Ir2Te5 (No. 2) | ML-r²SCAN+rVV10 | Drude plasma frequency 1.74 eV
RbAgSn3 (No. 107) | ML-r²SCAN+rVV10 | Drude plasma frequency 5.10 eV
Ti2MnCo3 (No. 164) | ML-DFT-r2SCAN | Drude plasma frequency 2.99 eV
Lu2Ga3Sb9Ir9 (I4mm) | ML-DFT-r2SCAN | Drude plasma frequency 2.28 eV
Ta5Ti3Al4Sn2Ir10 (No. 164) | ML-DFT-r2SCAN | Drude plasma frequency 2.43 eV
MnCuAu4 (No. 12) | ML-DFT-r2SCAN | Drude plasma frequency 5.94 eV
LaTi4Bi6 (No. 63) | ML-DFT-r2SCAN | Drude plasma frequency 1.90 eV
Ba3Si2P2 (No. 11) | ML-r²SCAN+rVV10 | Drude plasma frequency 1.79 eV
SrY4Te6 (No. 63) | ML-r²SCAN+rVV10 | Drude plasma frequency 2.29 eV
MoPd2Zn (P4/mmm) | ML-DFT-r2SCAN | Drude plasma frequency 5.52 eV
La3N4Ge (I4/mcm) | ML-DFT-r2SCAN | Drude plasma frequency 2.21 eV
Sc2RhPdIn4 (No. 87) | ML-DFT-r2SCAN | Drude plasma frequency 3.52 eV
Sr3Sc3H12Pd (No. 187) | ML-DFT-r2SCAN | Drude plasma frequency 1.97 eV
V5B12 (No. 166) | ML-DFT-r2SCAN | Drude plasma frequency 3.68 eV
YPd4AgHg (I-4m2) | ML-DFT-r2SCAN | Drude plasma frequency 4.12 eV
Pd5Zn2Al (No. 55) | ML-DFT-r2SCAN | Drude plasma frequency 4.49 eV